1. C22H32S4 [C2/m], (100) surface plane: ML-r²SCAN+rVV10 ionisation energy 4.13 eV
2. inverse spinel nickel gallate [P4122], (110) surface plane: ML-r²SCAN+U+rVV10 ionisation energy 5.94 eV
3. Ba2Na3O6Ta [Fddd], (103) surface plane: ML-r2SCAN ionisation energy 3.60 eV
4. YAcS3 [Pnma], (111) surface: ML-r2SCAN ionisation energy 5.61 eV
5. Li2S4SnSr [I-42m], (211) surface plane: ML-r²SCAN+rVV10 ionisation energy 5.67 eV
6. RbSbTe2 [R-3m], (10-14) surface plane: ML-r²SCAN+rVV10 ionisation energy 4.35 eV
7. BST50 [Pmc21], (110) surface plane: ML-r2SCAN ionisation energy 5.77 eV
8. Bi3SbS6 [C2/m], (113) surface: ML-r2SCAN ionisation energy 5.47 eV